Estimated by a model fitted to DFT

β-Ga2O3 (C2/m), O_Ga-Ga_i pair by ML-HSE06 => binding energy (positive if they attract) (O_Ga(-1) + Ga_i(+1) → O_Ga–Ga_i(0)) 5.24 eV
2H-WS2 (P63/mmc), Br atom occupying a S site next to N in place of one S atom by ML-HSE06 => binding energy in the neutral charge state 1.89 eV
zircon, ZrSiO4, Ca at a site normally held by Si and the Na_i defect on neighbouring sites by ML-estimated HSE06 => binding energy (positive if they attract) (between neutral defects) 5.3 eV
α-Al2O3, Ge on Al's site next to interstitial Li by ML-estimated HSE06 => binding energy (positive if they attract) (Ge_Al(+1) + Li_i(+1) → Ge_Al–Li_i(+2)) -0.38 eV
diamond cubic Si (Fd-3m), first-neighbour pair formed by Sb occupying one Si site and Zn occupying one Si site by ML-estimated HSE06 => binding energy (positive if they attract) (between neutral defects) 1.69 eV
beta-Si3N4 (P63/m), Li_Si-Mn_Si pair by ML-estimated HSE06 => binding energy (positive if they attract) (Li_Si(-1) + Mn_Si(+1) → Li_Si–Mn_Si(0)) 1.49 eV
zinc-blende GaP, Be_i-Co_i complex by ML-HSE06 => association energy for Be_i(0) + Co_i(0) → Be_i–Co_i(0) 0.59 eV
wurtzite ZnO (P63mc), complex of Ag at a site normally held by Zn and substitutional Mo on the Zn site at nearest-neighbour separation by surrogate HSE06 => charge-conserving binding energy for Ag_Zn(0) + Mo_Zn(+3) → Ag_Zn–Mo_Zn(+3) 0.3 eV
4H-SiC, Si_C-Fe_i complex by ML-estimated HSE06 => binding energy associated with Si_C(0) + Fe_i(+1) → Si_C–Fe_i(+1) 0.55 eV
tetragonal SrTiO3, 1NN complex of the V_Ti defect with Re at a site normally held by Sr by ML-HSE06 => binding energy of the pair in charge state -4 0.22 eV
baddeleyite-type HfO2, Cd in place of one Hf atom next to interstitial F by ML-estimated HSE06 => Fermi-level-dependent binding energy at mid-gap -0.08 eV
bixbyite In2O3 (Ia-3), Ca_In-Be_i pair by surrogate HSE06 => binding energy (positive if they attract) (Fermi level at the host's own trapped hole's level) 0.51 eV
In0.5Ga0.5As, with In and Ga in alternate (001) planes (the real alloy is mostly random), chlorine on the arsenic site paired with an arsenic vacancy by ML-estimated HSE06 => stabilization energy of the pair in Cl_As(0) + v_As(+1) → Cl_As–v_As(+1) 0.32 eV
Cu2O (Pn-3m), nearest-neighbor pair of Sb at a Cu site and Ge on the Cu site by surrogate HSE06 => binding energy for Ge_Cu(+1) + Sb_Cu(+2) → Ge_Cu–Sb_Cu(+3) -0.88 eV
sphalerite ZnSe, La_Zn-Si_Zn complex by ML-predicted HSE06 => charge-conserving binding energy for La_Zn(+1) + Si_Zn(+2) → La_Zn–Si_Zn(+3) -0.48 eV
rutile SnO2, Ca on Sn's site next to N on O's site by ML-predicted HSE06 => binding energy, neutral complex from neutral partners 1.64 eV
HfZrO4 (Pc), In atom occupying a Hf site paired with Na substituting for Hf, an ordered alloy by ML-HSE06 => binding energy (attraction positive) for In_Hf(-1) + Na_Hf(-1) → In_Hf–Na_Hf(-2) 0.25 eV
AlN, complex of a native nitrogen interstitial and an interstitial vanadium atom by ML-estimated HSE06 => binding energy ((N_i-vanadium_i)⁻² from N_i⁻¹ + vanadium_i⁻¹, energy released on pairing) 2.52 eV
sinoite (Si2N2O), C_N substitution next to germanium on the silicon site by estimated HSE06 => charge-conserving binding energy for C_N(+1) + Ge_Si(0) → C_N–Ge_Si(+1) 0.24 eV
α-quartz SiO2, single C atom replacing O and substitutional Li on the Si site on neighbouring sites by ML-predicted HSE06 => binding energy (positive if they attract) (C_O(-2) + Li_Si(-3) → C_O–Li_Si(-5)) -4.06 eV
2H-MoS2 (P63/mmc), Ga replacing a S atom next to substitutional N on the S sublattice by ML-predicted HSE06 => binding energy at E_F = mid-gap 0.7 eV
zinc-blende InP (F-43m), complex of a V_In vacancy and a Cl_i interstitial by surrogate HSE06 => pair binding energy (v_In(0) + Cl_i(+1) → v_In–Cl_i(+1)) 1.5 eV
wurtzite GaN, complex of Ti replacing a Ga atom and a Be interstitial by ML-estimated HSE06 => binding energy for all-neutral constituents 0.68 eV
diamond, As on C's site next to Ca on C's site by ML-HSE06 => defect-pair binding energy for As_C(+1) + Ca_C(0) → As_C–Ca_C(+1) 2.39 eV